Machine-learning estimates, not calculations

{"compound": "TiSe(10-10) (P63/mmc)/K2S(111) (Fm-3m) interface", "method": "ML-estimated r2SCAN+rVV10", "remark": "this method failed a lab check: work of separation", "work of separation per unit area [J/m²]": 0.22}
{"compound": "Pnnm RuAs2(101) on P-3m1 HfS2(0001)", "method": "ML-estimated r2SCAN+rVV10", "work of separation per unit area [J/m²]": 0.65}
{"compound": "Pm-3m LuPd(111) on Fd-3m HfW2(111)", "method": "ML-estimated r2SCAN+rVV10", "work of separation per unit area [J/m²]": 3.97}
{"compound": "Mo3Te4(10-11) (R-3)/AuZn(100) (Pm-3m) interface", "method": "ML-estimated r2SCAN+rVV10", "work of separation per unit area [J/m²]": 1.39}
{"compound": "BaGeF6(10-10) (R-3m)/SnTe(100) (Fm-3m) interface", "method": "ML-estimated r2SCAN+rVV10", "work of separation per unit area [J/m²]": 0.2}
{"compound": "Cmcm Zr3AlN(001) on C2/m TiO(20-1)", "method": "ML-estimated r2SCAN+rVV10", "work of separation per unit area [J/m²]": 2.09}
{"compound": "Fm-3m Ni(100) on Ibam Ba2ZnBi2(110)", "method": "ML-estimated r2SCAN+rVV10", "remark": "this method failed a lab check: work of separation", "work of separation per unit area [J/m²]": 1.47}
{"compound": "Hf2S(0001) (P63/mmc)/ThRh3(111) (Pm-3m) interface", "method": "ML-estimated r2SCAN+rVV10", "work of separation per unit area [J/m²]": 4.61}
{"compound": "P-3m1 Ti2O(0001) on Pm-3m FeNi3(111)", "method": "ML-estimated r2SCAN+rVV10", "work of separation per unit area [J/m²]": 5.63}
{"compound": "P21/c MoO2(10-1) on I4/mcm Hf2Ge(112)", "method": "ML-estimated r2SCAN+rVV10", "work of separation per unit area [J/m²]": 3.23}
{"compound": "Ba2ZrS4(001) (I4/mmm)/CdS(11-20) (P63mc) interface", "method": "ML-estimated r2SCAN+rVV10", "work of separation per unit area [J/m²]": 0.85}
{"compound": "CuS2(100) (Pa-3)/ZnGa2Te4(100) (I-4) interface", "method": "ML-estimated r2SCAN+rVV10", "remark": "this method failed a lab check: work of separation", "work of separation per unit area [J/m²]": 0.28}